Estimates, from a fitted model

# ML-estimated band gap [eV]
In2Se0.34FeS3.66 1.34
Cd0.08Zn0.92Y2S4 2.68
Al6Ag6Ge3S17 2.96
Ba0.88Sr0.12O 4.14
K2Na0.03Ag0.97GeSe4 1.97
Rb2ZnGe3Se8 2.27
Rb2Mo2PbO8 3.62
Na9Be2Al3O11 5.12
As5IO7 3.16
Lu0.9Pr0.1VO4 3.67
Ge0.2Te0.08Pb0.8Se0.92 0.39
CdSe0.08S0.92 2.30
Ca4I6O 5.17
Sr0.5Eu0.5As 0.48
Be0.3Zn0.7Se 3.35
Bi3Pb10Br3O13 2.54